Estimates for ideal, clean interfaces

estimated r2SCAN+rVV10 predicts that Co2AlSi2 (11-20) grown on Mo2GaC (10-12) has a work of separation of 2.8 J m⁻².

estimated r2SCAN+rVV10 predicts that Ni3Ge (111) grown on Ag (111) has a work of separation of 2.6 J m⁻².

estimated r2SCAN+rVV10 gives Cmcm ZrSi2(010) on P-6m2 MoC(10-11) a work of separation of 4.6 J m⁻².

estimated r2SCAN+rVV10 predicts that Pt3Ge (101) grown on MoSe2 (0001) (remark: this method failed a lab check: work of separation) has a work of separation of 1.1 J m⁻².

estimated r2SCAN+rVV10 predicts that Ti3Al (10-10) grown on Cu (100) has a work of separation of 3.5 J m⁻².

estimated r2SCAN+rVV10 predicts that cubic GaN (110) grown on CaCd2As2 (10-11) has a work of separation of 0.9 J m⁻².

estimated r2SCAN+rVV10 predicts that Nb3Sn (110) grown on ScPdSb (110) (remark: this method failed a lab check: work of separation) has a work of separation of 3 J m⁻².

estimated r2SCAN+rVV10 gives Rh(001) on KTaO3(110) (cubic perovskite structure) (remark: this method failed a lab check: a work of adhesion's change between two substrates) a work of separation of 1.3 J m⁻².

estimated r2SCAN+rVV10 predicts that Ti3AlC2 (0001) grown on SrTiO3 (100) (remark: this method failed a lab check: work of separation) has a work of separation of 3.2 J m⁻².

estimated r2SCAN+rVV10 predicts that LaPd3 (110) grown on GeSe (100) (remark: this method failed a lab check: work of separation) has a work of separation of 1.7 J m⁻².

estimated r2SCAN+rVV10 predicts that Rb2SnCl6 (100) grown on CsBr (110) has a work of separation of 0.2 J m⁻².

estimated r2SCAN+rVV10 predicts that P63/mmc Tc(0001) on I4/mcm Hf2Ge(211) has a work of separation of 4.2 J m⁻².